Machine-learning estimates

ML-DFT (r2SCAN) predicts that monoclinic Cs2TeF7 (C2/c) has an average lattice thermal conductivity κL at 300 K without isotope scattering (Boltzmann transport equation, r2SCAN) of 0.49 W/m·K.
ML-DFT (r2SCAN) predicts that a dilute Ru solute in Pb (I41/amd) has a solution energy relative to the elemental solute of 1.70 eV.
ML-r2SCAN+rVV10 predicts that the TiCl3 bilayer (space group No. 151) (remark: this method failed a lab check) has a reversible work of separation per unit interface area of 0.187 J m⁻².
ML-r2SCAN+rVV10 gives BaScInTe4 (I-4) a formation energy of -1.16 eV per atom.